Estimates, from a fitted model

For each compound: ML-estimated Debye temperature [K]; ML-estimated formation enthalpy [eV/at.]; ML-estimated bulk modulus B [GPa]
Ho4PbTl: 180 -0.50 59
Ni5Zn3Nb: 370 -0.24 164
Ru4ZnP12: 580 -0.56 168
Ta0.96Hf0.04: 260 -0.03 199
Mn3Ge2Te6: 160 -0.34 28.3
P2Os3C9N9: 230 0.25 44.7
Pt2AlTa (Fm-3m, cubic): 210 -0.82 232
YCoC0.9In0.1: 390 -0.42 140